Properties predicted by machine learning for materials that may not exist (not first-principles results):

## GaAuS$_{2}$ in Fdd2, gold vacancy
ML-r²SCAN with HSE06 band edges results
remark: further charges may be stable
E$_{CBM}$ - E(0/1-): 2.2 eV

## GeSeS in P$\bar{3}$m1, selenium vacancy
ML-HSE06 results
remark: further charges may be stable
E$_{CBM}$ - E(0/1-): 0.2 eV

## MgSr$_{2}$TeO$_{6}$ in C2/m, nitrogen-for-oxygen substitution
ML-HSE06 results
remark: further charges may be stable
E$_{CBM}$ - E(0/1-): 2.3 eV

## ordered In$_{0.5}$Al$_{0.5}$Sb in P$\bar{4}$m2, carbon-for-antimony substitution
ML-r²SCAN+rVV10 with HSE06 band edges results
remark: further charges may be stable
E$_{CBM}$ - E(0/1-): 1.2 eV

## SnCaSr in P2$_{1}$/m, lithium-for-calcium substitution
ML-HSE06 results
remark: further charges may be stable
E$_{CBM}$ - E(0/1-): 0.6 eV

## BiAg$_{2}$Te$_{2}$Br in Cmc2$_{1}$, selenium-for-bromine substitution
ML-r²SCAN+rVV10 with HSE06 band edges results
remark: further charges may be stable
E$_{CBM}$ - E(0/1-): 1.3 eV

## SnPt$_{2}$Ti$_{2}$Si in Pm, tellurium-for-silicon substitution
ML-r²SCAN with HSE06 band edges results
remark: further charges may be stable
E$_{CBM}$ - E(0/1-): 0.0 eV

## PtRb$_{2}$Cl$_{6}$ in Fm$\bar{3}$m, interstitial hydrogen atom
ML-HSE06 results
remark: further charges may be stable
E$_{CBM}$ - E(0/1-): 0.4 eV

## Ga$_{2}$Sr$_{3}$P$_{4}$ in C2/c, carbon-for-phosphorus substitution
ML-r²SCAN with HSE06 band edges results
remark: further charges may be stable
E$_{CBM}$ - E(0/1-): 1.5 eV

## CdZrSb2 in I-42d, interstitial Zr
ML-r²SCAN+rVV10 with HSE06 band edges results
remark: further charges may be stable
E$_{CBM}$ - E(0/1-): 0.1 eV

## Sc$_{2}$Si$_{4}$O$_{11}$ in C222$_{1}$, oxygen vacancy
ML-r²SCAN with HSE06 band edges results
remark: further charges may be stable
E$_{CBM}$ - E(0/1-): 0.6 eV

## ordered AlAs$_{0.75}$P$_{0.25}$ in P$\bar{4}$3m, arsenic interstitial
ML-r²SCAN with HSE06 band edges results
remark: further charges may be stable
E$_{CBM}$ - E(0/1-): 0.5 eV

## Sc$_{2}$Si$_{2}$O$_{7}$ in Fd$\bar{3}$m, iron-for-scandium substitution
ML-r²SCAN with HSE06 band edges results
remark: further charges may be stable
E$_{CBM}$ - E(0/1-): 2.7 eV

## MoZnO$_{3}$F$_{2}$ in Cmcm, interstitial hydrogen atom
ML-r²SCAN with HSE06 band edges results
remark: further charges may be stable
E$_{CBM}$ - E(0/1-): 0.1 eV

## MgCu$_{2}$F$_{6}$ in Pnnm, chromium-for-copper substitution
ML-HSE06 results
remark: further charges may be stable
E$_{CBM}$ - E(0/1-): 0.3 eV

## ordered In$_{0.5}$Ga$_{0.5}$As in R3m, arsenic vacancy
ML-DD-RSH-CAM results
remark: further charges may be stable
E$_{CBM}$ - E(0/1-): 0.0 eV